Approximate values from a learned model for materials that may not exist (not simulated directly).

We ran ML-DFT-r2SCAN on Sr7Zn2Ga3Ag (R-3m, rhombohedral) and found that its formation energy is -0.29 eV atom⁻¹.